Machine-learning estimates, not calculations

At the surrogate r²SCAN+rVV10 level, Pnma Ir2Si(010) on Fm-3m CaF2(110) (remark: this method failed a lab check: work of separation) shows a work of separation per unit area of 0.49 J/m².
According to surrogate r²SCAN+rVV10, a film of hexagonal YSi2(10-10) on NiGe(001) has a work of separation per unit area of 2.37 J/m².